Estimates for ideal, clean interfaces

{"formula": "Ru2Si(001)/hexagonal C(0001) interface", "xc": "surrogate r2SCAN+rVV10", "W_sep [J m⁻²]": 0.5}
{"formula": "I-43d Cu15Si4(100) on Pm-3m Ca3SnO(100)", "xc": "surrogate r2SCAN+rVV10", "remark": "this method failed a lab check: work of separation", "W_sep [J m⁻²]": 1.5}
{"formula": "NiSb(10-10)/cubic HfO2(111) interface", "xc": "surrogate r2SCAN+rVV10", "remark": "this method failed a lab check: work of separation", "W_sep [J m⁻²]": 0.4}
{"formula": "B13C2(01-12)/Ag(100) interface", "xc": "surrogate r2SCAN+rVV10", "W_sep [J m⁻²]": 2.3}
{"formula": "NaHoS2(10-14)/BaAgP(10-10) interface", "xc": "surrogate r2SCAN+rVV10", "W_sep [J m⁻²]": 0.6}
{"formula": "WC(10-10)/ZrS3(001) interface", "xc": "surrogate r2SCAN+rVV10", "remark": "this method failed a lab check: work of separation", "W_sep [J m⁻²]": 0.4}
{"formula": "P-3m1 TiTe2(0001) on I41/amd HfSiO4(101)", "xc": "surrogate r2SCAN+rVV10", "remark": "this method failed a lab check: work of separation", "W_sep [J m⁻²]": 0.5}
{"formula": "Ta(110)/scheelite-structured CaWO4(001)", "xc": "surrogate r2SCAN+rVV10", "remark": "this method failed a lab check: a work of adhesion's change between two substrates", "W_sep [J m⁻²]": 1.7}
{"formula": "BaTe3(100)/AlAs(111)A interface", "xc": "surrogate r2SCAN+rVV10", "W_sep [J m⁻²]": 0.9}
{"formula": "Bi(0001)/scheelite-structured CaWO4(001)", "xc": "surrogate r2SCAN+rVV10", "remark": "this method failed a lab check: a work of adhesion's change between two substrates", "W_sep [J m⁻²]": 0.3}
{"formula": "ThGe(100)/CaGeN2(001) interface", "xc": "surrogate r2SCAN+rVV10", "remark": "this method failed a lab check: work of separation", "W_sep [J m⁻²]": 1.9}
{"formula": "InSe(0001) [P63/mmc]/CaPtO3(001) interface", "xc": "surrogate r2SCAN+rVV10", "W_sep [J m⁻²]": 0.3}